amorphous 65ZnO–21GeO$_{2}$–14WO$_{3}$ (mol%) was studied in ML-r²SCAN+rVV10 (remark: a learned potential made the glass), where its Young's modulus equals 74 GPa. Within ML-r2SCAN, HfTi2SnO7 (Cm) is found to have a bulk modulus of 117 GPa.